# Values estimated by a neural network for known or invented materials (not first-principles results)

We ran ML-r2SCAN on crystalline IrNi in contact with amorphous HfO$_2$ (remark: a learned potential made the glass; this method failed a lab check) and found that its effective work function is 4.89 eV.
We ran ML-r2SCAN on crystalline Ta3WC4 on amorphous HfO2 (remark: a learned potential made the glass; this method failed a lab check) and found that its effective work function is 3.98 eV.